Output of a DFT surrogate for real and hypothetical materials

ML-r²SCAN run on MgY5 (space group Cmmm) finished: longitudinal sound velocity = 4.14 km/s
ML-r2SCAN+rVV10 run on NaLi3N4 (space group Pmma) finished: longitudinal sound velocity = 6.91 km/s
ML-r²SCAN run on YIn5Pd2 (space group Immm) finished: longitudinal sound velocity = 3.70 km/s
ML-r2SCAN+rVV10 run on InGe2Te3 (space group Immm) finished: longitudinal sound velocity = 3.66 km/s
ML-r2SCAN+rVV10 run on Ti3TeO8 (space group R3) finished: longitudinal sound velocity = 4.46 km/s
ML-r²SCAN run on LaRhAg2 (space group I4/mmm) finished: longitudinal sound velocity = 3.75 km/s
ML-r²SCAN run on Zr3NiRhPtAl3 (space group P-6) finished: longitudinal sound velocity = 5.62 km/s
ML-r²SCAN run on Li4Be3(InO4)3Cl (space group P-43n) finished: longitudinal sound velocity = 6.01 km/s
ML-r²SCAN run on La2Mg9Bi (space group P4/mmm) finished: longitudinal sound velocity = 4.29 km/s
ML-r2SCAN+rVV10 run on Sr12VPt2Rh2W7 (space group Amm2) finished: longitudinal sound velocity = 3.20 km/s
ML-r²SCAN run on ordered ZnS0.125Se0.875 (space group F-43m) finished: longitudinal sound velocity = 4.58 km/s
ML-r2SCAN+rVV10 run on PtPdSb (space group P63/mmc) finished: longitudinal sound velocity = 3.79 km/s
ML-r²SCAN run on BaYGa3 (space group I4mm) finished: longitudinal sound velocity = 3.99 km/s
ML-r²SCAN run on In2Fe3SnRh18 (space group P-1) finished: longitudinal sound velocity = 5.54 km/s
ML-r²SCAN run on CaAg2Cu9 (space group R-3m) finished: longitudinal sound velocity = 4.68 km/s
ML-r²SCAN run on Sb4As2O9 (space group C2/m) finished: longitudinal sound velocity = 2.90 km/s